Machine-learning estimates, not calculations

| Compound | Space group | System | Method | Remark | Result |
|---|---|---|---|---|---|
| ZrO2 | P21/c | Al migration by the interstitial mechanism, monoclinic, charge +3 | ML-r2SCAN | - | rate-limiting migration barrier 2.26 eV |
| monoclinic HfO2 | - | interstitial fluorine beside substitutional molybdenum on the hafnium sublattice | ML-estimated HSE06 | shallow levels aren't counted | location of ε(-1/-2) above the valence band edge 4.7 eV |
| SiC | - | interstitial Ca atoms carrying total charge +2, 3C | surrogate r2SCAN | - | migration barrier 2.26 eV |
| cubic Y2O3 | - | vacancy on the O sublattice with substitutional Na on the Y site as its nearest neighbour | surrogate HSE06 | - | binding energy of the -2 complex 0.12 eV |
| Hf0.5Zr0.5O2 in hafnia's polar orthorhombic form, with Hf and Zr in alternate (001) planes | - | zinc atom occupying a hafnium site beside boron at a hafnium site | ML-predicted HSE06 | - | binding energy of the complex formed via B_Hf(-3) + Zn_Hf(-2) → B_Hf–Zn_Hf(-5) -0.2 eV |
| α-Al2O3 | R-3c | tin substituting for aluminum beside substitutional lanthanum on the aluminum sublattice | ML-predicted HSE06 | shallow levels aren't counted | transition level above valence band (+3/+2) 0.03 eV |
| wurtzite GaN | P63mc | Y on the Ga site next to a C interstitial | ML-estimated HSE06 | - | pair binding energy (Y_Ga(0) + C_i(0) → Y_Ga–C_i(0)) 0.39 eV |
| diamond cubic Si | - | nearest-neighbor pair of a cobalt atom at an interstitial site and bismuth replacing a silicon atom | estimated HSE06 | - | binding energy (attraction positive) for Bi_Si(0) + Co_i(0) → Bi_Si–Co_i(0) 0.24 eV |
| MgO | - | N interstitial in charge state +3, rock-salt | estimated HSE06 | - | migration barrier 1.29 eV |
| β-Si3N4 | - | C on Si's site next to interstitial Li | estimated HSE06 | shallow levels aren't counted | position of the +1/0 level above the VBM 2.96 eV |
| germanium | - | P interstitial, q = -1 | surrogate HSE06 | - | kinetic barrier to long-range diffusion 0.67 eV |
| rutile TiO2 | - | nearest-neighbor pair of a Nb_Ti substitution and B on the Ti site | ML-HSE06 | - | charge-neutral pair binding energy 2.81 eV |
| α-quartz SiO2 | P3221 | nearest-neighbor pair of a carbon interstitial and an aluminum atom occupying a silicon site | estimated HSE06 | - | binding energy of the complex formed via Al_Si(-1) + C_i(-2) → Al_Si–C_i(-3) -1.15 eV |
| wurtzite AlN | P63mc | 1NN complex of a single As atom replacing N with the K_Al substitutional defect | estimated HSE06 | - | binding energy (positive if they attract) (Fermi level at the conduction band's bottom) 0.07 eV |
| bulk hexagonal BN | - | W_B-V_B pair | surrogate HSE06 | - | charge-neutral pair binding energy 5.97 eV |
| bulk 2H-MoS2 | - | C_S substitutional defect paired with substitutional La on the Mo site at nearest-neighbour distance | surrogate HSE06 | - | binding energy for all-neutral constituents 1.09 eV |